Machine-learning estimates, not calculations

Compound; Space group; Case; Functional; Remark; Result
cubic diamond (carbon); -; (N_C + Mo_C) complex; ML-predicted HSE06; shallow levels aren't counted; (1+/0) donor level above the valence band 3.39 eV
cubic diindium trioxide; -; (W_In + Cu_In) complex; ML-HSE06; shallow levels aren't counted; (3+/2+) triple donor level above the valence band 0.24 eV
rocksalt magnesium monoxide; -; (Ti_Mg + Ba_Mg) complex; surrogate HSE06; shallow levels aren't counted; (2+/1+) double donor level above the valence band 3.19 eV
monoclinic zirconium(IV) oxide; -; (O_Zr + Fe_Zr) complex; ML-HSE06; shallow levels aren't counted; (2+/1+) double donor level above the valence band 0.93 eV
fluorite calcium difluoride; -; (In_Ca + Cl_F) complex; ML-HSE06; shallow levels aren't counted; (1+/1−) transition level above the valence band 7.72 eV
quartz (silicon(IV) oxide); P3_221; (O_i + C_O) complex; ML-HSE06; shallow levels aren't counted; (2+/1+) double donor level above the valence band 1.81 eV
wurtzite beryllium monoxide; P6_3mc; (Zr_Be + Mg_Be) complex; surrogate HSE06; shallow levels aren't counted; (0/2−) transition level above the valence band 8.41 eV
alpha-quartz germanium(IV) oxide; P3_121; (Sb_Ge + La_Ge) complex; ML-HSE06; shallow levels aren't counted; (1+/0) donor level above the valence band 1.38 eV
beta-trisilicon tetranitride; -; (Zn_Si + B_Si) complex; estimated HSE06; shallow levels aren't counted; (1−/2−) double acceptor level above the valence band 1.53 eV
wurtzite ZnO; P63mc; Ca on Zn's site next to interstitial N; estimated HSE06; shallow levels aren't counted; (0/1−) acceptor level above the valence band 1.79 eV
HfZrO4; Pc; Mg on Zr's site next to interstitial Fe, an ordered alloy; estimated HSE06; shallow levels aren't counted; (0/1−) acceptor level above the valence band 3.06 eV
orthorhombic Si2N2O (disilicon dinitride oxide); Cmc2_1; (Si_O + Be_Si) complex; estimated HSE06; shallow levels aren't counted; (0/1−) acceptor level above the valence band 3.26 eV
α-aluminum(III) oxide; -; (F_i + Cu_Al) complex; surrogate HSE06; shallow levels aren't counted; (2−/3−) triple acceptor level above the valence band 4.47 eV
diamond cubic elemental silicon; Fd-3m; (Mn_i + N_Si) complex; ML-predicted HSE06; shallow levels aren't counted; (1+/0) donor level above the valence band 0.54 eV
cubic yttrium sesquioxide; -; (Zn_Y + Sb_Y) complex; estimated HSE06; shallow levels aren't counted; (2+/1+) double donor level above the valence band 0.67 eV
cubic Sc2O3; Ia-3; Ge on Sc's site next to Mg on Sc's site; surrogate HSE06; shallow levels aren't counted; (1+/0) donor level above the valence band 0.64 eV
2H-moly disulfide; P6_3/mmc; (O_S + K_Mo) complex; ML-estimated HSE06; shallow levels aren't counted; (1+/0) donor level above the valence band 0.08 eV
ferroelectric orthorhombic hafnium(IV) oxide; -; (K_Hf + Cu_Hf) complex; ML-HSE06; shallow levels aren't counted; (1−/2−) double acceptor level above the valence band 1.32 eV
cuprite (red copper oxide); -; (Y_Cu + Ga_O) complex; ML-HSE06; shallow levels aren't counted; (3+/1+) transition level above the valence band 0.11 eV
β-Ga2O3; C2/m; Cl on O's site next to Li on Ga's site; ML-predicted HSE06; shallow levels aren't counted; (0/1−) acceptor level above the valence band 1.33 eV
alpha-tin(II) oxide; -; (Ti_Sn + C_O) complex; ML-estimated HSE06; shallow levels aren't counted; (4+/0) transition level above the valence band 0.25 eV
monoclinic InGaZnO4 (indium gallium zinc oxide); P2/m; (Mn_i + Si_In) complex, ordered alloy phase; estimated HSE06; shallow levels aren't counted; (2+/1+) double donor level above the valence band 2.46 eV
zinc-blende SiGe; F-43m; S on Ge's site next to interstitial O, an ordered alloy; surrogate HSE06; shallow levels aren't counted; (2+/0) transition level above the valence band 0.55 eV
zincblende gallium monophosphide; F-43m; (Ni_i + Hf_Ga) complex; estimated HSE06; shallow levels aren't counted; (2+/1+) double donor level above the valence band 0.13 eV